Machine-learning estimates, not calculations

Crystal  Symmetry  System  Method  Remark  Result
wurtzite AlN  -  complex of a Ni atom occupying an Al site and a N interstitial  ML-predicted HSE06  shallow levels aren't counted  +2/+1 thermodynamic level (from VBM) 0.86 eV
HfO2  Pca21  one Ca atom in place of a host Hf atom paired with substitutional Zr on the Hf site at nearest-neighbour distance  ML-estimated HSE06  shallow levels aren't counted  0/-2 level relative to the VBM 1.15 eV
4H-carborundum  -  defect pair of Sr on the C site and vanadium on the C site  estimated HSE06 hybrid DFT  shallow levels aren't counted  (+1/0) defect level above the top of the valence band 1.71 eV
alpha-quartz SiO2  -  vanadium interstitial complexed with B substituting for Si  estimated hybrid DFT (HSE06)  shallow levels aren't counted  (-/2-) defect level above the top of the valence band 7.7 eV
hexagonal La2O3  -  Al on La's site next to Ca on La's site  ML-predicted HSE06  shallow levels aren't counted  transition level for 0/-1 relative to the VBM 0.82 eV
HfZrO4  Pc  Re on Zr's site next to Zn on Hf's site, an ordered alloy  ML-HSE06  shallow levels aren't counted  ε(+2/+1) − E_V 0.68 eV
m-ZrO2  -  V_Zr-V_Zr pair  estimated HSE06  shallow levels aren't counted  energy of the -1/-2 transition above the valence band top 1.79 eV
bixbyite Sc2O3  -  nearest-neighbor pair of substitutional Zn on the Sc sublattice and As substituting for O  ML-predicted HSE06  shallow levels aren't counted  +2/0 level, VBM-referenced 2.62 eV